Estimated by a model fitted to DFT

We ran ML-r2SCAN+rVV10 on the Ni$_3$Se$_2$(10$\bar{1}$1) (R32)/PdAs$_2$(100) (Pa$\bar{3}$) interface and found that its work of separation W$_{sep}$ is 1.58 J/m^2. When the CuGaS$_2$(110) (I$\bar{4}$2d)/GaSb(110) (F$\bar{4}$3m) interface is calculated with ML-r2SCAN+rVV10, the work of separation W$_{sep}$ is 0.5 J/m^2. We ran ML-r2SCAN+rVV10 on the Ru$_5$Si$_3$(010) (Pbam)/AuSn(10$\bar{1}$1) (P6$_3$/mmc) interface and found that its work of separation W$_{sep}$ is 2.73 J/m^2. We ran ML-r2SCAN+rVV10 on the PdS(001) (P4$_2$/m)/Mg$_3$NF$_3$(100) (Pm$\bar{3}$m) interface and found that its work of separation W$_{sep}$ is 1.07 J/m^2.